Machine-learning estimates, not calculations

cubic PdSb2(110)/cubic Pd(110) interface by ML-predicted r2SCAN+rVV10 => work of separation 3.34 J/m²
cubic LiTl(110)/tetragonal TaO2(100) interface by ML-predicted r2SCAN+rVV10 => work of separation 0.95 J/m²
cubic ThRh3(100)/cubic ZrRu(100) interface by ML-predicted r2SCAN+rVV10 => work of separation 5.57 J/m²
cubic Cr(100)/cubic PbS(100) interface by ML-predicted r2SCAN+rVV10 (remark: this method failed a lab check: work of separation) => work of separation 2.46 J/m²